A fitted model's guesses for possibly hypothetical materials

Within an ML model of the study of a defect (r2SCAN+rVV10, against HSE06's band edges, with one trapped carrier's self-interaction removed), S-site F (F<sub>S</sub>) in NaYS<sub>2</sub> (R-3m, rhombohedral) (remark: further charges may be stable) is found to have a defect formation energy (DFE) with E<sub>F</sub> at the center of the band gap, under defect-favoring growth conditions of -0.34 eV. Rb2UI4F2 (I222) was studied in ML-r2SCAN+U+rVV10, where its formation energy equals -2.13 eV atom⁻¹. The (10-14) facet of NiTiO<sub>3</sub> (R-3, rhombohedral) (from the bulk band edges) was studied in ML-r2SCAN+U, where its VBM depth below vacuum equals 7.24 eV. crystalline Hf<sub>3</sub>TaC<sub>4</sub> on amorphous HfO<sub>2</sub> was studied in ML-r2SCAN meta-GGA (remark: a learned potential made the glass), where its ideal work of separation with unrelaxed surfaces equals 1.99 J m-2.